Estimates for ideal, clean interfaces

| compound | functional | work of separation per unit area [J m-2] |
|---|---|---|
| I4/mmm ZrAl3(001) on Fm-3m Ag(111) | surrogate r2SCAN+rVV10 | 2.35 |